Estimated by a model fitted to DFT

According to surrogate DFT-r2SCAN, diffusion of interstitial Zr in zinc-blende aluminum arsenide (F-43m, no. 216) (1+ charge state) has a migration barrier of 2.11 eV.

According to surrogate DFT-r2SCAN, vacancy-assisted diffusion of substitutional Y on Ge sites in diamond-cubic germanium (Fd-3m, no. 227) (3+ charge state) has a migration barrier of 1.81 eV.

At the surrogate DFT-r2SCAN level, Co migration by the interstitial mechanism in InGaAs2 (P-4m2) (ordered zinc-blende, charge +2) shows a migration barrier of 0.46 eV.

According to estimated DFT-r2SCAN, diffusion of interstitial Ga in wurtzite beryllia (P6<sub>3</sub>mc, no. 186) (1- charge state) has a migration barrier of 1.1 eV.

According to estimated DFT-HSE06, diffusion of interstitial Co in wurtzite aluminum nitride (P6<sub>3</sub>mc, no. 186) (3+ charge state) has a migration barrier of 2.9 eV.

At the ML-predicted DFT-r2SCAN level, W migration by the interstitial mechanism in In2O3 (Ia-3) (bixbyite, charge +6) shows a migration barrier of 1.78 eV.

At the surrogate DFT-r2SCAN level, vacancy-assisted diffusion of substitutional Lu on Ru sites in hcp ruthenium metal (P6<sub>3</sub>/mmc, no. 194) shows a migration barrier of 2.68 eV.

At the surrogate DFT-r2SCAN level, diffusion of interstitial Ni in 3C-silicon carbide (F-43m, no. 216) (2+ charge state) shows a migration barrier of 2.84 eV.

At the surrogate DFT-r2SCAN level, I migration by the vacancy mechanism in TiC (Fm-3m) (rock-salt, on Ti's site, paired with a vacancy of Ti) shows a migration barrier of 5.1 eV.

At the estimated DFT-HSE06 level, diffusion of interstitial Ga in bulk 2H-molybdenum(IV) sulfide (P6<sub>3</sub>/mmc, no. 194) (1- charge state) shows a migration barrier of 1.18 eV.

According to estimated DFT-HSE06, P migration by the interstitial mechanism in La2O3 (P-3m1) (hexagonal, charge +1) has a migration barrier of 1.12 eV.

According to ML-predicted DFT-r2SCAN, diffusion of interstitial Au in rhombohedral yttrium oxyfluoride (R-3m, no. 166) (1- charge state) has a migration barrier of 1.37 eV.

At the ML-DFT-HSE06 level, diffusion of interstitial vanadium in rhombohedral lanthanum aluminum oxide (R-3c, no. 167) (1+ charge state) shows a migration barrier of 1.52 eV.